Estimates for ideal, clean interfaces

1. monoclinic ZrS<sub>3</sub>(001) covered by tetragonal Ti<sub>5</sub>Te<sub>4</sub>(100): ML-estimated r2SCAN+rVV10 (remark: this method failed a lab check: work of separation) work of separation 0.4 J/m^2
2. tetragonal TaRu(110) covered by hexagonal CuS(0001): ML-estimated r2SCAN+rVV10 work of separation 3 J/m^2
3. cubic SrS(100) covered by cubic TaC(100): ML-estimated r2SCAN+rVV10 (remark: this method failed a lab check: work of separation) work of separation 0.6 J/m^2
4. tetragonal ZnGa<sub>2</sub>Se<sub>4</sub>(001) covered by defect chalcopyrite ZnAl<sub>2</sub>Se<sub>4</sub>(100): ML-estimated r2SCAN+rVV10 work of separation 0.7 J/m^2
5. R-3m PtCoO2(0001) on P6/mmm HfB2(11-20): ML-estimated r2SCAN+rVV10 work of separation 6.4 J/m^2
6. tetragonal Ca<sub>2</sub>ZnN<sub>2</sub>(001) covered by tetragonal Y<sub>2</sub>BiO<sub>2</sub>(001): ML-estimated r2SCAN+rVV10 (remark: this method failed a lab check: work of separation) work of separation 1.2 J/m^2
7. tetragonal Mo<sub>3</sub>B<sub>2</sub>(201) covered by α-Ga(111): ML-estimated r2SCAN+rVV10 work of separation 2.9 J/m^2
8. body-centered cubic Mo(111) covered by rhombohedral Sb(0001): ML-estimated r2SCAN+rVV10 work of separation 2.8 J/m^2
9. P4/mmm TiAl(101) on C2/m In2Ge2O7(010): ML-estimated r2SCAN+rVV10 (remark: this method failed a lab check: work of separation) work of separation 2.3 J/m^2
10. I-42d CuInTe2(110) on F-43m BN(110): ML-estimated r2SCAN+rVV10 work of separation 0.3 J/m^2
11. monoclinic ScNbO<sub>4</sub>(110) covered by face-centered cubic Pb(100): ML-estimated r2SCAN+rVV10 (remark: this method failed a lab check: work of separation) work of separation 0.4 J/m^2
12. hexagonal MgTe(10-10) covered by orthorhombic AlO<sub>2</sub>H(100): ML-estimated r2SCAN+rVV10 work of separation 0.3 J/m^2